Rough figures, taken from calculations and perturbed at random.

The approximate r2SCAN functional places the energy of partitioning from GaN into AlN for Cd in place of Al or Ga at the interface of AlN on GaN(0001) (2.85×10¹⁴ per cm²) at about 0.1 eV.
With approximate HSE06, the barrier height for electrons going from Ge to GaAs for the GaAs/Ge(001) interface is about -0.16 eV.
Our approximate r2SCAN (VASP, relaxed, cutoff ev: 450, datasets: semicore) estimate of the bulk-to-site segregation energy for As_Si at the a-Ti0.50Si0.50/Si contact (plane 2, site 1, 4 Si neighbours, sample 1) is about -0.54 eV.
Using approximate PBE0, we find that the (+2/+3) thermodynamic transition level above the valence band edge for Al on Zr's site next to C on O's site in monoclinic ZrO2 (P21/c) is about 3.26 eV.
Approximate HSE06 with spin–orbit coupling puts the barrier height for holes going from the first layer to the second layer for InP/ZnS0.3125Te0.6875 on InP(110) at about -0.09 eV.
For PtTeS on arsenene, the barrier height for electrons going from the bottom layer to the top layer expected from approximate r2SCAN+rVV10 with HSE06 band edges is -1.17 eV.
Going by approximate HSE06, the 3D migration energy barrier Em for Li_i diffusion in ZnTe (zinc telluride) (1+ charge state) should be 0.64 eV.
Within the approximate r2SCAN approximation, the solute–vacancy pair binding energy (negative = repulsive) for the aluminum–vacancy pair moving on the rhodium sublattice in Rh (metallic rhodium) takes the value about 0.00 eV.
System: P-3m1 CaCd2As2(10-11) on P42/ncm AuI(001); functional: approximate r2SCAN+rVV10 with HSE06 band edges; barrier height for electrons going from the substrate to the film: 0.1 eV.
As for the aluminum-yttrium pair (Al_Hf–Y_Hf) in monoclinic hafnium dioxide, the binding energy Eb for Al_Hf^-1 + Y_Hf^-1 ⇌ (Al_Hf–Y_Hf)^-2 (> 0 is attractive) with approximate PBE0 comes out at 0.18 eV.
